These calculated values have been blurred a little, so none is exact

Calculations on Lu$_{\mathrm{Hf}}$–Y$_{\mathrm{Hf}}$ in monoclinic HfO$_{2}$ with approximate DFT-HSE06 yield a binding energy (positive if they attract) (Fermi level at mid-gap) of -0.28 eV.